# Machine-learning estimates for real and hypothetical materials (not first-principles results)

We ran ML-r2SCAN meta-GGA on CoIn3 [#136] and found that its estimated energy band gap is 0.00 eV.